Surrogate-model predictions

wurtzite GaN, defect pair of a Ca dopant on a Ga site and a La dopant on a Ga site by ML-predicted DFT-HSE06 (remark: shallow levels aren't counted) → transition level above valence band (0/-1) 0.74 eV
rock-salt MgO, defect pair of an As dopant on an O site and a Nb dopant on a Mg site by estimated DFT-HSE06 (remark: shallow levels aren't counted) → transition level above valence band (+4/+3) 0.71 eV
beta-Ga2O3 (space group C2/m), Ge on Ga's site next to I on O's site by ML-predicted DFT-HSE06 (remark: shallow levels aren't counted) → transition level above valence band (+3/+2) 0.2 eV
α-quartz GeO$_{2}$ (space group P3$_{1}$21, #152), defect pair of a C dopant on a Ge site and an O vacancy by estimated DFT-HSE06 (remark: shallow levels aren't counted) → transition level above valence band (+2/0) 3.4 eV
CaF$_{2}$ (space group Fm-3m, #225), defect pair of a Cl dopant on a F site and a Cu dopant on a Ca site by ML-predicted DFT-HSE06 (remark: shallow levels aren't counted) → transition level above valence band (0/-1) 3.84 eV
w-AlN, defect pair of a Be dopant on an Al site and a Cd dopant on an Al site by ML-DFT-HSE06 (remark: shallow levels aren't counted) → transition level above valence band (-1/-2) 1.78 eV
cubic Y2O3 (space group Ia-3), N on O's site next to interstitial Mn by ML-DFT-HSE06 (remark: shallow levels aren't counted) → transition level above valence band (-1/-2) 5.41 eV
bixbyite In$_{2}$O$_{3}$, defect pair of a Si dopant on an O site and interstitial F by ML-predicted DFT-HSE06 (remark: shallow levels aren't counted) → transition level above valence band (+1/-1) 2.5 eV
diamond cubic Si, defect pair of substitutional Al and substitutional O by ML-DFT-HSE06 (remark: shallow levels aren't counted) → transition level above valence band (+1/0) 0.61 eV
cubic BAs (space group F-43m), Cl on As's site next to Zr on B's site by ML-predicted DFT-HSE06 (remark: shallow levels aren't counted) → transition level above valence band (0/-1) 1.73 eV
zinc-blende InP (space group F-43m), As on P's site next to Cd on In's site by ML-DFT-HSE06 (remark: shallow levels aren't counted) → transition level above valence band (0/-1) 0.18 eV
HfSiO$_{4}$ (space group I4$_{1}$/amd, #141), defect pair of a Ga dopant on a Si site and an Y dopant on a Hf site by ML-DFT-HSE06 (remark: shallow levels aren't counted) → transition level above valence band (0/-1) 0.64 eV